monoclinic Y₂NiGe₂ (C2/m, No. 12)
functional: ML-DFT-r2SCAN
bulk modulus: 97 GPa